crystal	space group	case	theory	remark	(-/0) thermodynamic transition level above the valence band edge [eV]
Mg3Al3TlCd6As10	Cc	interstitial Mg	ML-r²SCAN with HSE06 band edges	further charges may be stable	1.13
TaLi7O6	R3	Fe-for-Li substitution (Fe(Li))	ML-r²SCAN with HSE06 band edges	further charges may be stable	5.32
SnAg2TeSe2	Cmc21	Fe-for-Sn substitution (Fe(Sn))	ML-DD-RSH-CAM	further charges may be stable	0.07
ordered CuGaSe0.5S1.5	C2	vacant S site (Va(S))	ML-HSE	further charges may be stable	1.57
W2Mn2O9	Pmmn	vacant Mn site (Va(Mn))	ML-HSE	further charges may be stable	0.94
β-ZnC2O4	-	Al-for-O substitution (Al(O))	ML-r²SCAN with HSE06 band edges	further charges may be stable	3.39
MoMgBa2O6	I4/m	Mg on the Ba site (Mg(Ba))	ML-DD-RSH-CAM	further charges may be stable	4.25
ordered Hf0.5Ti0.5O2	P2/c	Al-for-Hf substitution (Al(Hf))	ML-HSE	further charges may be stable	0.79
LaBO4	Cm	O self-interstitial (O(i))	ML-r²SCAN with HSE06 band edges	further charges may be stable	1.78
Fr3O4At	Imm2	Li-for-At substitution (Li(At))	ML-HSE	further charges may be stable	1.55
BaGeTeO6	P-6c2	F-for-O substitution (F(O))	ML-r²SCAN with HSE06 band edges	further charges may be stable	3.74
MnP4	P-1	C-for-P substitution (C(P))	ML-r²SCAN with HSE06 band edges	further charges may be stable	0.54
MgRbF3	Pm-3m	vacant F site (Va(F))	ML-r²SCAN with HSE06 band edges	further charges may be stable	8.55
Mg2GeO4	Pnma	Al-for-Ge substitution (Al(Ge))	ML-r²SCAN with HSE06 band edges	further charges may be stable	2.00
MgKAs	P4/nmm	vacant As site (Va(As))	ML-HSE	further charges may be stable	2.17
CoAu2SnSe4	I222	Mg on Co's site	ML-HSE	further charges may be stable	0.54
HfAl2S5	Pmm2	Hf self-interstitial (Hf(i))	ML-r²SCAN with HSE06 band edges	further charges may be stable	2.26
Au2CaO4	I41/a	N-for-O substitution (N(O))	ML-r²SCAN with HSE06 band edges	further charges may be stable	2.64
Pb2(BO3)Br	P321	N on O's site	ML-HSE	further charges may be stable	1.53
MoSrN2	P63/mmc	vacant N site (Va(N))	ML-DD-RSH-CAM	further charges may be stable	0.45
Re2CeBa3N8	P-3m1	Mo-for-Re substitution (Mo(Re))	ML-HSE	further charges may be stable	0.65
perovskite CoDyO3	-	vacant Dy site (Va(Dy))	ML-r²SCAN with HSE06 band edges	further charges may be stable; 4f levels left out	1.61
Zn2BeO3	Imm2	Li on Zn's site	ML-r²SCAN with HSE06 band edges	further charges may be stable	0.70
BaTaF7	Pa-3	Ti on Ta's site	ML-HSE	further charges may be stable	2.19
Mg3CdTe4	I-42m	Li on Cd's site	ML-HSE	further charges may be stable	0.39
Ca5Si2N6	C2/m	Li-for-Ca substitution (Li(Ca))	ML-HSE	further charges may be stable	0.35
AlMgPS	R3m	P on the S site (P(S))	ML-r²SCAN+rVV10 with HSE06 band edges	further charges may be stable	0.91
TiAl2O5	Cmcm	Mg-for-Al substitution (Mg(Al))	ML-r²SCAN with HSE06 band edges	further charges may be stable	1.15
NaCsTe	P4/nmm	In-for-Te substitution (In(Te))	ML-r²SCAN+rVV10 with HSE06 band edges	further charges may be stable	1.99
SnCaSr	Pnma	Pd-for-Sr substitution (Pd(Sr))	ML-DD-RSH-CAM	further charges may be stable	0.16
Te2P4RuPb	P1	vacant P site (Va(P))	ML-HSE	further charges may be stable	0.49
ordered GeTe0.4S1.6	P-4	vacant S site (Va(S))	ML-r²SCAN with HSE06 band edges	further charges may be stable	1.91